Estimates, from a fitted model

Columns: ML-estimated highest Γ-point phonon frequency [cm⁻¹]; ML-estimated thermal conductivity κ [W/(cm K)]; ML-estimated θ_D [K]; ML-estimated indentation hardness [GPa]
Mg2Bi8Sb6S23: 338, 0.0069, 210, 1.20
strontium cobalt sulfide (SrCoS2): 359, 0.0200, 290, 2.61
Cd2Sn: 109, 0.378, 180, 1.13
Nd2CdO4: 561, 0.0250, 340, 5.6
Nd2MnO4: 580, 0.0284, 390, 6.0
Sb2GeO6 (No. 2): 795, 0.054, 410, 8.5
cesium tin palladium bromide (Cs2SnPdBr10): 257, 0.00442, 110, 0.77
CuN3F2: 1571, 0.0223, 240, 2.10
LaTeBr (No. 129): 176, 0.0102, 210, 1.68
iridium thallium sulfide (Ir3Tl2S2): 396, 0.069, 180, 2.93
gadolinium gallium sulfide (GdGa7S12): 416, 0.0140, 290, 3.87
tin nickel oxide (Sn7Ni3O15): 732, 0.0479, 400, 8.9
Ni2YSbO6 (No. 146): 708, 0.055, 520, 8.3
cesium trifluoride: 595, 0.0074, 140, 0.67
calcium neodymium cobalt oxide (Ca1.65Nd0.35CoO4): 699, 0.0259, 460, 7.3
silver manganese fluoride (Ag2MnF6) (No. 225): 594, 0.0084, 190, 1.58
Hf6I4O2: 419, 0.0214, 190, 4.60